Crystal	Functional	Remark	Unrelaxed work of separation [J/m²]
Au3Y on amorphous SiO2	ML-r2SCAN	a learned potential made the glass	0.90
amorphous Al2O3 with a PtRe overlayer	ML-r2SCAN	a learned potential made the glass	1.52
amorphous SiO2 with a Pb3Mo overlayer	ML-r2SCAN	a learned potential made the glass	0.06
amorphous ZrO2 with a crystalline Ti3HfC4 overlayer	ML-r2SCAN	a learned potential made the glass	1.99
amorphous ZrO2 with a crystalline Ti3MoC4 overlayer	ML-r2SCAN	a learned potential made the glass	1.53
amorphous Al2O3 with a crystalline Y3Zn overlayer, interfacial oxygen 2 nm⁻²	ML-r2SCAN	a learned potential made the glass	3.96
IrSc on amorphous HfSiO4	ML-r2SCAN	a learned potential made the glass	2.55
amorphous HfO2 with a crystalline Ru3Hf overlayer, interfacial oxygen 7 nm⁻²	ML-r2SCAN	a learned potential made the glass	3.51
Tc3Bi on amorphous HfO2	ML-r2SCAN	a learned potential made the glass	0.32
amorphous HfO2 with an AuSi3 overlayer	ML-r2SCAN	a learned potential made the glass	2.09
amorphous Al2O3 with a CdY overlayer	ML-r2SCAN	a learned potential made the glass	2.78
PbPt on amorphous ZrO2	ML-r2SCAN	a learned potential made the glass	0.29